Machine-learning estimates (not calculations).

With ML-r2SCAN+rVV10, we obtain for Hf3Ge2Pd2 [P1] an estimated band-gap energy of 0.00 eV.
With ML-DFT-r2SCAN, we obtain for Ca2PdN [Cmcm] an estimated band-gap energy of 0.00 eV.
With ML-DFT-r2SCAN, we obtain for NpO(VO4) [C2/c] an estimated band-gap energy of 0.87 eV.
Calculations on Er2Rh12Ge7 [P-6] with ML-DFT-r2SCAN (remark: 4f levels left out) yield an estimated band-gap energy of 0.00 eV.
With ML-DFT-r2SCAN, we obtain for magnesium peroxide [Pnma] an estimated band-gap energy of 3.47 eV.
Calculations on Nb6Ni7 μ phase with ML-DFT-r2SCAN yield an estimated band-gap energy of 0.00 eV.
Calculations on Mg4RhHg [F-43m] with ML-r2SCAN+rVV10 yield an estimated band-gap energy of 0.00 eV.
With ML-r2SCAN+rVV10, we obtain for Cs2SrU3S8 [Imma] an estimated band-gap energy of 0.34 eV.
With ML-DFT-r2SCAN, we obtain for TiNbCAs [P-6m2] an estimated band-gap energy of 0.00 eV.
Calculations on Er5NbMg4 [R-3m] with ML-DFT-r2SCAN (remark: 4f levels left out) yield an estimated band-gap energy of 0.00 eV.
Calculations on VSiO3 [C2/c] with ML-r2SCAN+U yield an estimated band-gap energy of 2.53 eV.
Calculations on Bi2OS2 [P-1] with ML-r2SCAN+D4 yield an estimated band-gap energy of 1.54 eV.